Output of a DFT surrogate for materials that may not exist (not calculations).

At the ML-r2SCAN+rVV10 with HSE06 band edges level, Pnma GeSe(100) on F-43m InAs(100) shows a band offset VBM(film) − VBM(substrate) of -0.23 eV. According to ML-r2SCAN+rVV10 with HSE06 band edges, the SrZn₂As₂(10-11) [P-3m1]/RbDyS₂(0001) [R-3m] heterointerface (remark: 4f levels left out) has a band offset VBM(film) − VBM(substrate) of -0.42 eV. At the ML-r2SCAN+rVV10 with HSE06 band edges level, the MgSe(100) [Fm-3m]/AlGaN₂(010) [Pmc2₁] [wurtzite (10-10)] heterointerface shows a band offset VBM(film) − VBM(substrate) of 0.85 eV. According to ML-r2SCAN+rVV10 with HSE06 band edges, the SiO₂(10-10) [P3₂21]/MnF₂(100) [P4₂/mnm] heterointerface has a band offset VBM(film) − VBM(substrate) of -2.27 eV. At the ML-r2SCAN+rVV10 with HSE06 band edges level, the Sb₂Te₂Se(0001) [R-3m]/HfO₂(111) [Fm-3m] heterointerface shows a band offset VBM(film) − VBM(substrate) of 3.12 eV. At the ML-r2SCAN+rVV10 with HSE06 band edges level, the Mg₂Si(111) [Fm-3m]/Al₂O₃(0001) [R-3c] heterointerface shows a band offset VBM(film) − VBM(substrate) of 4.77 eV. According to ML-r2SCAN+rVV10 with HSE06 band edges, the NaErS₂(10-14) [R-3m]/GaN(100) [F-43m] heterointerface (remark: 4f levels left out) has a band offset VBM(film) − VBM(substrate) of -0.36 eV. At the ML-r2SCAN+rVV10 with HSE06 band edges level, the MoS₂(0001) [P6₃/mmc]/HgCdO₂(11-1) [C2/m] heterointerface shows a band offset VBM(film) − VBM(substrate) of 0.26 eV. According to ML-r2SCAN+rVV10 with HSE06 band edges, the P(010) [Cmce]/Ba₃V₂O₈(0001) [R-3m] heterointerface has a band offset VBM(film) − VBM(substrate) of 1.15 eV. According to ML-r2SCAN+rVV10 with HSE06 band edges, the PbO(100) [Pbcm]/HfO₂(110) [Pca2₁] heterointerface has a band offset VBM(film) − VBM(substrate) of 0.89 eV. At the ML-r2SCAN+rVV10 with HSE06 band edges level, the Pb₂OClF(001) [Cmme]/SrMg₂Sb₂(0001) [P-3m1] heterointerface shows a band offset VBM(film) − VBM(substrate) of -3.04 eV. At the ML-r2SCAN+rVV10 with HSE06 band edges level, F-43m YNiSb(100) on Pm-3m CsHgF3(110) shows a band offset VBM(film) − VBM(substrate) of 2.20 eV. According to ML-r2SCAN+rVV10 with HSE06 band edges, F-43m ZnS(110) on I-42d SiO2(001) has a band offset VBM(film) − VBM(substrate) of 2.62 eV. At the ML-r2SCAN+rVV10 with HSE06 band edges level, the La₂Zr₂O₇(110) [Fd-3m]/AgScO₂(0001) [R-3m] heterointerface shows a band offset VBM(film) − VBM(substrate) of -1.74 eV. According to ML-r2SCAN+rVV10 with HSE06 band edges, the CsO(011) [Immm]/CaMg₂Sb₂(10-11) [P-3m1] heterointerface has a band offset VBM(film) − VBM(substrate) of 0.05 eV. At the ML-r2SCAN+rVV10 with HSE06 band edges level, R3c ZnSnO3(11-20) on Fm-3m RbI(110) shows a band offset VBM(film) − VBM(substrate) of -0.93 eV. At the ML-r2SCAN+rVV10 with HSE06 band edges level, the TiCoSb(110) [F-43m]/ScPdSb(100) [F-43m] heterointerface, lattice match 3 shows a band offset VBM(film) − VBM(substrate) of -0.89 eV. According to ML-r2SCAN+rVV10 with HSE06 band edges, the Sr₂NBr(0001) [R-3m]/Bi₂TeO₆(110) [Cmce] heterointerface has a band offset VBM(film) − VBM(substrate) of 1.76 eV. At the ML-r2SCAN+rVV10 with HSE06 band edges level, the BaO(100) [Fm-3m]/Nb₂O₅(100) [Pnma] heterointerface shows a band offset VBM(film) − VBM(substrate) of 2.89 eV. At the ML-r2SCAN+rVV10 with HSE06 band edges level, the Si₃N₄(10-10) [P31c]/CaF₂(111) [Fm-3m] heterointerface shows a band offset VBM(film) − VBM(substrate) of 4.11 eV. According to ML-r2SCAN+rVV10 with HSE06 band edges, P-3m1 CaMg2N2(0001) on Pm-3m KBr(110) has a band offset VBM(film) − VBM(substrate) of 2.95 eV. According to ML-r2SCAN+rVV10 with HSE06 band edges, I4/mmm Ba4As2O(001) on F-43m InP(110) has a band offset VBM(film) − VBM(substrate) of 0.54 eV. According to ML-r2SCAN+rVV10 with HSE06 band edges, the KNbO₃(010) [Amm2]/Y₂MoO₆(010) [C2/c] heterointerface has a band offset VBM(film) − VBM(substrate) of -0.35 eV. At the ML-r2SCAN+rVV10 with HSE06 band edges level, the CuRhO₂(01-12) [R-3m]/CsCuO(110) [Cmcm] heterointerface shows a band offset VBM(film) − VBM(substrate) of -0.99 eV.